Estimated by a model fitted to DFT

Formula & Symmetry & System & Theory & Remark & Trap level E$_{t}$ − E$_{v}$ (3+/4+) [eV] \\
\hline
monoclinic ZrO2 & P21/c & N on O's site next to P on Zr's site & ML-DFT-HSE06 & shallow levels aren't counted & 1.86 \\